Compound & Symmetry & System & Theory & Remark & Transition level above valence band (+1/0) [eV] \\
\hline
BiKO$_{8}$S$_{2}$ & R32 & point defect Vac$_{O}$ & ML-r2SCAN+rVV10 with HSE06 band edges & further charges may be stable & 1.63 \\
Cs2TiW3O12 & R3m & interstitial Cs & ML-r2SCAN with HSE06 band edges & further charges may be stable & 3.60 \\
BiCl$_{2}$F$_{3}$OSe & P2$_{1}$/c & point defect O$_{i}$ & ML-HSE06 & further charges may be stable & 1.13 \\
BT4 & Pmmn & point defect Cl$_{O}$ & ML-DD-RSH-CAM & further charges may be stable & 4.20 \\
BaO$_{4}$Sr$_{3}$ & Cmmm & point defect Tb$_{Ba}$ & ML-HSE06 & further charges may be stable; 4f levels left out & 4.20 \\
nitrogen(IV) oxide & Pnma & point defect O$_{i}$ & ML-HSE06 & further charges may be stable & 0.97 \\
Al$_{2}$Cu$_{2}$SeTe$_{3}$ & C2 & point defect Ni$_{Cu}$ & ML-DD-RSH-CAM & further charges may be stable & 1.07 \\
Cu$_{4}$GeP$_{8}$ & I4$_{1}$/a & point defect Ge$_{i}$ & ML-r2SCAN with HSE06 band edges & further charges may be stable & 0.99 \\
Bi$_{3}$InSe$_{8}$Sn$_{2}$ & C2/m & point defect Si$_{Se}$ & ML-r2SCAN+rVV10 with HSE06 band edges & further charges may be stable & 0.36 \\
Al1 O3 Sc1 & Pnma, orthorhombic & europium on the scandium site & ML-r2SCAN with HSE06 band edges & further charges may be stable & 1.03 \\
magnesium selenate & Pnma & point defect Cu$_{Mg}$ & ML-HSE06 & further charges may be stable & 0.51 \\
Ba$_{4}$O$_{10}$Ti$_{3}$ & Fmm2 & point defect N$_{O}$ & ML-HSE06 & further charges may be stable & 1.45 \\
BrMoNdO$_{4}$ & P$\bar{1}$ & point defect H$_{i}$ & ML-HSE06 & further charges may be stable; 4f levels left out & 1.92 \\
CaSc$_{2}$Se$_{4}$ & Pnma & point defect Vac$_{Se}$ & ML-DD-RSH-CAM & further charges may be stable & 1.95 \\
O$_{25}$Ta$_{9}$V & I$\bar{4}$ & point defect Co$_{Ta}$ & ML-DD-RSH-CAM & further charges may be stable & 0.90 \\
Be$_{2}$Mg$_{2}$N$_{2}$O & R$\bar{3}$m & point defect Al$_{Mg}$ & ML-HSE06 & further charges may be stable & 5.12 \\